ML-r²SCAN+rVV10 with HSE06 band edges gives the 1L Bi2Se3/Ru (0001) interface (remark: this method failed a lab check) an n-type barrier height of -0.78 eV.

ML-r²SCAN predicts that the (11-22) facet of ScH3Zr2O6 in P63/mcm, no. 193 has an ionization potential of 5.76 eV.

ML-LDA predicts that FrGaP2 in P1, no. 1 has a formation energy of -0.44 eV/atom.

ML-r²SCAN predicts that the (111) facet of YFe3Al2 in Cmmm, no. 65 has a surface energy of 1.81 J m-2.

ML-r²SCAN+U on a learned potential's paths gives barium diffusing interstitially in Ba2NiGe2O7 in P-421m, no. 113 (ion charge: 2, path: the easiest) a migration energy of 0.69 eV.

ML-r²SCAN gives a-Te-Na-As-B (33 at.% Na, 13 at.% As and 10 at.% B, balance Te) (remark: a learned potential made the glass) a dielectric constant κ (static) of 16.2.

ML-HSE predicts that substitutional nitrogen on the oxygen site (N_O) in Sn2(PO4)3 in P-1, no. 2 (remark: further charges may be stable) has an ε(+/0) − Ev of 0.52 eV.

ML-r²SCAN+U predicts that Mg2ScWO6 in P1, no. 1 (temp. 300 K) has a lattice thermal conductivity κ_pure of isotopically pure material of 7.5 W/(m K).